Within ML-DFT-r2SCAN, SrGaSbO5 (C2/c, No. 15) is found to have a stiffness coefficient c11 of 194 GPa.
Cs3Sr6O10Br (R3m, No. 160) was studied in ML-DFT-r2SCAN, where its volume per atom equals 20.4 Å³ per atom.
Within ML-r2SCAN+rVV10, Sc(NH3)5(BH4)3 (P6_3, No. 173) is found to have a spacing of the two lowest CBs of 0.01 eV.
Within ML-DFT-r2SCAN, BaSrZn2O2Se2 (P4/nbm, No. 125) is found to have a valence-band separation E_v1 − E_v2 of 0.000 eV.
V3Zn2As2O11 (Pna2_1, No. 33) was studied in ML-r2SCAN+U and HSE06, where its maximum longitudinal piezoelectric stress coefficient equals 0.52 C/m2.
CaCu2GaS4 (I-42m) was studied in ML-DFT-r2SCAN, where its mean sound speed equals 2.77 km/s.
ScON (Pmmn) was studied in ML-r2SCAN+rVV10 and r2SCAN, where its hole Fröhlich coupling constant equals 1.63.
ZrSe (Pnma, No. 62) was studied in ML-DFT-r2SCAN, where its heat capacity per unit mass at constant volume and 298 K equals 0.276 J g⁻¹ K⁻¹.